# Surrogate-model predictions (not calculations)

When amorphous SiO2/HfO2 with an oxide layer of 75% Ca and 25% Ta is calculated with ML-DFT-r2SCAN (remark: a learned potential made the glass; this method failed a lab check; the HfO2 is largely crystalline), the V<sub>t</sub> shift is -0.703 V.
We ran ML-r²SCAN+rVV10 on the (102) surface plane of tetragonal MgGa<sub>2</sub>SiN<sub>4</sub> in I-42m, no. 121 and found that its IP is 5.30 eV.
When BeSO3 in Pnma is calculated with ML-DFT-HSE06, the estimated band gap E<sub>g</sub> is 6.35 eV.
We ran ML-r²SCAN+rVV10 on orthorhombic Sc<sub>2</sub>PSe in Pmma, no. 51 and found that its formation enthalpy is -1.84 eV/atom.
When Sc6HfZr2 in C2/m is calculated with ML-DFT-r2SCAN, the shear modulus G is 37.5 GPa.
When Ca3Fe2O4I2 in I4/mmm is calculated with ML-r²SCAN+U and HSE06, the static ε<sub>r</sub> is 12.4.
We ran ML-DFT-HSE06 on amorphous Ge<sub>0.87</sub>Sc<sub>0.13</sub>O<sub>x</sub> (remark: a learned potential made the glass) and found that its estimated band gap (tail states included) is 4.75 eV.
We ran ML-DFT-HSE06 on monoclinic K<sub>2</sub>Rb<sub>3</sub>Mg<sub>3</sub>Zn<sub>2</sub>F<sub>15</sub> in P2/c, no. 13 and found that its optical permittivity ε<sub>opt</sub> is 2.05.
When the (001) surface plane of tetragonal manganese(II) telluride in P4/nmm, no. 129 is calculated with ML-r²SCAN+rVV10, the IP is 5.35 eV.
When amorphous Sb<sub>0.4</sub>Ge<sub>0.37</sub>Se<sub>0.23</sub> is calculated with ML-r²SCAN with HSE06's shift (remark: a learned potential made the glass; this method failed a lab check), the estimated Tauc band gap is 0.27 eV.
When Ti3NbV3Si8W9 in C2/c is calculated with ML-DFT-r2SCAN, the estimated band gap E<sub>g</sub> is 0.00 eV.
When Mg2La on ZnO(0001) is calculated with ML-DFT-r2SCAN, the γ<sub>int</sub> is -6.99 J/m².
We ran ML-r²SCAN+rVV10 on NdGa<sub>2</sub> (10-11) on ScAlN<sub>2</sub> (100) [wurtzite (11-20)] (remark: this method failed a lab check) and found that its W<sub>sep</sub> is 1.65 J/m².
When amorphous Zn67Sn18Si15 oxide is calculated with ML-DFT-r2SCAN (remark: a learned potential made the glass), the static relative permittivity is 12.0.
When orthorhombic LaNi<sub>3</sub>Zn<sub>2</sub> in Cmmm, no. 65 is calculated with ML-r²SCAN+rVV10, the incompressibility is 126 GPa.
We ran ML-DFT-r2SCAN on the (150) surface plane of orthorhombic CuLa<sub>2</sub>O<sub>3</sub> in Immm, no. 71 and found that its workfunction is 2.41 eV.
When a Mg dopant on a Ga site (MgGa) in triclinic Ga<sub>27</sub>As<sub>26</sub>N in P1, no. 1 is calculated with ML-r²SCAN with HSE06 band edges (remark: further charges may be stable), the trap level E<sub>t</sub> − E<sub>v</sub> (0/−) is 0.04 eV.
When rhombohedral CsPd<sub>2</sub>(AsO<sub>4</sub>)<sub>3</sub> in R-3, no. 148 (temperature: 300) is calculated with ML-DFT-r2SCAN, the κ<sub>L</sub> (avg., isotopically pure, 300 K, r2SCAN-BTE) is 4.1 W m⁻¹ K⁻¹.
When a neutral N vacancy in CsTh3N4 in R-3m (N-rich) is calculated with ML-DFT-r2SCAN, the defect formation enthalpy ΔH<sub>f</sub> is 3.65 eV.
When SbPt3B in R32 is calculated with ML-DFT-r2SCAN, the electrical resistivity at 300 K is 42.5 μΩ·cm.
We ran ML-HSE06 with spin–orbit coupling on GaSb<sub>0.125</sub>As<sub>0.875</sub>/Al<sub>0.0625</sub>In<sub>0.9375</sub>As, (001) orientation, at the in-plane lattice constant of GaAs<sub>0.375</sub>P<sub>0.625</sub> (remark: this method failed a lab check) and found that its CBO (In<sub>0.9375</sub>Al<sub>0.0625</sub>As − GaAs<sub>0.875</sub>Sb<sub>0.125</sub>) is -0.62 eV.
We ran ML-r²SCAN+rVV10 on Mo2SiSe4S2 in P-3m1 (remark: without LO-TO splitting) and found that its highest-frequency Γ mode without LO–TO splitting is 493 cm⁻¹.
We ran ML-r²SCAN+rVV10 on a RuO<sub>2</sub> (110) contact to MoSe<sub>2</sub> monolayer and found that its work of separation without relaxation is 0.42 J/m².
When triclinic Ba<sub>4</sub>LaGd<sub>3</sub>Nb<sub>4</sub>O<sub>24</sub> in P1, no. 1 is calculated with ML-r²SCAN+rVV10, the formation enthalpy is -3.07 eV/atom.
When a neutral vacancy on the Ce sublattice (VCe) in orthorhombic Ce<sub>3</sub>Zr<sub>2</sub>Ti<sub>4</sub>N<sub>12</sub> in Cmc2<sub>1</sub>, no. 36 (Ce-rich growth conditions) is calculated with ML-DFT-r2SCAN, the defect formation enthalpy ΔH<sub>f</sub> is 7.77 eV.
When NaAlF<sub>4</sub> (010) on rhombohedral Al<sub>2</sub>O<sub>3</sub> (0001), coincidence cell 2 is calculated with ML-r²SCAN+rVV10 (remark: this method failed a lab check), the W<sub>sep</sub> is 1.05 J/m².
When CuAlS<sub>2</sub> (101) on Rh (111) is calculated with ML-r²SCAN+rVV10 (remark: this method failed a lab check), the W<sub>sep</sub> is 2.02 J/m².
When the a-PO<sub>1.71</sub>N<sub>0.19</sub>/GaN interface is calculated with ML-r²SCAN with hybrid band edges (remark: a learned potential made the glass; this method failed a lab check), the CBO (P<sub>1</sub>O<sub>1.71</sub>N<sub>0.19</sub> − GaN) is 4.64 eV.
When cubic Ru<sub>2</sub>B<sub>2</sub>O<sub>7</sub> in Fd-3m, no. 227 is calculated with ML-DFT-HSE06, the estimated band gap E<sub>g</sub> is 1.40 eV.
We ran ML-r²SCAN+rVV10 on amorphous La<sub>0.46</sub>Al<sub>0.28</sub>Si<sub>0.26</sub>O<sub>1.63</sub> (remark: a learned potential made the glass) and found that its formation energy per atom (E<sub>form</sub>) is -3.46 eV/atom.
When amorphous In<sub>0.53</sub>Hf<sub>0.33</sub>Mg<sub>0.14</sub>O<sub>1.59</sub> is calculated with ML-r²SCAN+rVV10 (remark: a learned potential made the glass), the density (d) is 7.42 g/cm3.
We ran ML-r²SCANh on tetragonal Ti<sub>2</sub>RuO<sub>6</sub> in P4<sub>2</sub>/mnm, no. 136 (remark: without LO-TO splitting) and found that its highest-frequency Γ mode without LO–TO splitting is 807 cm⁻¹.